Estimates, from a fitted model

For each compound: ML-estimated thermal conductivity k [W/(m K)]; ML-estimated bulk modulus K [GPa]
I-42d Cu0.45Ag0.5In0.99Ga0.01Te2, 1.7 38.1
SrNiSb, 19 58
rhombohedral SrCoBaP3O12 (R-3), 2.6 71
Rb3AgTe2, 0.8 14.7
Pr4Ge3O12, 2.6 126
Sc0.97Yb0.03BO3, 19 168
TeSb, 1.0 38.0
B2Cs5F11, 0.76 22.6
LaV2BiTe8, 0.63 38.7
Y0.1Sc0.9H, 23 80
Nd1.06Bi0.94S3, 0.72 64
KCo2I2, 1.1 21.0
BeAl1.86Cr0.14O4, 16 230
Be10GeAs2P6, 12 92
O2Sn0.94Ir0.06, 49 214
CuBi0.95Sb0.05SCl2, 0.77 42.5
BaAg0.59Ga1.41Fe2, 3.4 56
PrInSb, 10 56
orthorhombic RbAgTe (Pnma), 0.78 24.1
LaAsS2O, 1.5 52
FeSe3As, 3.1 30.9
monoclinic Zn2Ag (P21/c), 110 87
Mg0.42Ni0.58Te, 3.6 51
SiTe3Y, 1.5 26.4